Formula, Space group, Case, Functional, Ionization energy [eV]
Li2Mn2Be3As4, I4cm, "(310) surface, from the bulk band edges", ML-HSE, 4.4
Al2V3SiO8, Amm2, "(010) surface, from the bulk band edges", ML-HSE, 4.6
Ge3N6W, No. 1, "(102) face, from the bulk band edges", ML-HSE, 6.9
ordered In0.25Ga0.75Te, No. 10, "(001) face, from the bulk band edges", ML-r²SCAN, 5.0